Rough figures, taken from calculations and perturbed at random

With approximate hybrid DFT (HSE06), we obtain for the complex formed by a titanium-for-zirconium substitution and a hafnium-for-zirconium substitution in baddeleyite (ZrO$_2$) a pairing energy for Hf$_\text{Zr}^{0}$ + Ti$_\text{Zr}^{1-}$ → (Hf$_\text{Zr}$-Ti$_\text{Zr}$)$^{1-}$ (energy cost of separating the pair) of -0.3 eV.
With approximate hybrid DFT (HSE06), we obtain for the complex formed by an aluminum-site vacancy and a carbon-for-aluminum substitution in α-Al$_2$O$_3$ (remark: the host may rearrange around C_Al–v_Al(-7); C_Al–v_Al(-7) may not be converged; the host may rearrange around C_Al(-3); v_Al can rearrange into a lower defect) a pairing energy for Fermi level at the conduction band minimum (energy cost of separating the pair) of -1.66 eV.
Calculations on Cd on Ga's site next to a vacancy of Ga in wurtzite GaN [P63mc] with approximate hybrid DFT (HSE06) (remark: Cd_Ga–v_Ga can rearrange into a lower defect) yield a pairing energy for Cd$_\text{Ga}^{1-}$ + V$_\text{Ga}^{1-}$ → (Cd$_\text{Ga}$-V$_\text{Ga}$)$^{2-}$ (energy cost of separating the pair) of -0.04 eV.
Calculations on Al on In's site next to Zn on In's site in bixbyite In2O3 [Ia-3] with approximate hybrid DFT (HSE06) yield a pairing energy for Al$_\text{In}^{0}$ + Zn$_\text{In}^{0}$ → (Al$_\text{In}$-Zn$_\text{In}$)$^{0}$ (energy cost of separating the pair) of 0.33 eV.